Estimates for ideal, clean interfaces

ML-predicted r2SCAN+rVV10 predicts that P42/mnm IrO2(110) on P212121 BeO2H2(001) (remark: this method failed a lab check: work of separation) has a work of separation of 1.28 J/m².
ML-predicted r2SCAN+rVV10 predicts that hexagonal BaAg₅ (101̄0) on a cubic Ta (110) substrate has a work of separation of 2.75 J/m².
ML-predicted r2SCAN+rVV10 predicts that trigonal MgI₂ (0001) on a cubic BP (111)B substrate has a work of separation of 0.21 J/m².
ML-predicted r2SCAN+rVV10 predicts that P-31c Ti6O(10-10) on Im-3m Li(100) has a work of separation of 1.93 J/m².
ML-predicted r2SCAN+rVV10 gives AlN (112̄0) covered by Ir (111) (remark: this method failed its lab check) a work of separation of 2.4 J/m².
ML-predicted r2SCAN+rVV10 gives P-421c Pd4Se(100) on P63mc PbI2(0001) (remark: this method failed a lab check: work of separation) a work of separation of 0.91 J/m².
ML-predicted r2SCAN+rVV10 predicts that tetragonal Zr₂Si (001) on a monoclinic TiO (201̄) substrate has a work of separation of 3.17 J/m².
ML-predicted r2SCAN+rVV10 gives cubic TmMg (110) on a trigonal BaMg₂Bi₂ (0001) substrate (remark: this method failed a lab check: work of separation) a work of separation of 1.3 J/m².
ML-predicted r2SCAN+rVV10 gives cubic MgO (100) on a tetragonal KGa₃ (112) substrate a work of separation of 0.46 J/m².
ML-predicted r2SCAN+rVV10 predicts that hexagonal Re (101̄1) on a cubic Co₂FeAl (110) substrate has a work of separation of 5.27 J/m².
ML-predicted r2SCAN+rVV10 gives cubic Cu₃Au (100) on an orthorhombic Co₂Si (001) substrate a work of separation of 3.43 J/m².
ML-predicted r2SCAN+rVV10 gives cubic PtSn₂ (110) on a tetragonal Ga₂AsP (100) [zincblende (110)] substrate (remark: this method failed a lab check: work of separation) a work of separation of 0.86 J/m².
ML-predicted r2SCAN+rVV10 predicts that Ba(110) on Pd2Si(0001) (Fe2P structure) (remark: this method has passed no lab check, and failed one on pairs that react) has a work of separation of 2.02 J/m².
ML-predicted r2SCAN+rVV10 predicts that cubic MgAu (110) on a tetragonal InGaP₂ (112) [zincblende (110)] substrate (remark: this method failed a lab check: work of separation) has a work of separation of 1.28 J/m².
ML-predicted r2SCAN+rVV10 predicts that Im-3m Fe(110) on I41/amd TbVO4(110) (remark: this method failed a lab check: work of separation) has a work of separation of 1.64 J/m².
ML-predicted r2SCAN+rVV10 gives tetragonal K₂PtCl₄ (100) on a monoclinic GdTaO₄ (010) substrate a work of separation of 0.27 J/m².